yttrium nickel nitride Y<sub>2</sub>Ni<sub>5</sub>N<sub>4</sub> in C2/m by ML-r²SCAN => absorption of a small sphere in water (400 to 700 nm) 21 μm²/μm³
Co<sub>3</sub>Ir<sub>2</sub> intermetallic in R-3m by ML-r²SCAN => absorption of a small sphere in water (400 to 700 nm) 10 μm²/μm³